Surrogate-model predictions

LaH2(111) on a Fe3C(010) substrate by ML-estimated r²SCAN+rVV10 -> interfacial work of separation 1.93 J m-2
AuSn4(001) on a NiSi2(111) substrate by ML-estimated r²SCAN+rVV10 -> interfacial work of separation 1.37 J m-2